Estimates, from a fitted model

For each compound: ML-estimated elastic constant C12 [GPa]; ML-estimated elastic modulus [GPa]
Na6Mg3As4 is 15 46.1
YCd3As3Pt20 is 180 172
Pd0.3848Zn0.3552Co0.18Mg0.08Al2O4 is 170 254
Al0.92Si0.08 is 55 93
FeSO2 is 51 85
Ga2Ge is 39 81
V3Sn6H20 is 14 31.3
Ag0.99Au0.01 is 90 84
Yb16Pb9 is 24 54
PN (phosphorus mononitride) (P63mc) is 35 141
Nb0.3Mo0.7 is 160 249
HoB2CW2 is 140 336
Ga2Ag2BPS8 is 27 52
Fe0.7Al0.3 is 100 188
CsKI2 is 5.2 14.2
Ca0.081Mg0.069Ti0.05Al1.9Fe2.925Si2.95O12 is 110 236
Rb0.2Na0.8I is 7.8 18.3
LiLaCr3Bi3O11 is 75 163
PtAu2 is 180 120
Ca0.99Ga0.01Cl2.01 (Fm-3m) is 16 34.5